Surrogate-model predictions

{"formula": "Pmmn Ag3Sn(100)/Fd-3m YRh2(111) interface", "xc": "estimated r2SCAN+rVV10", "ideal work of separation [J/m²]": 2.62}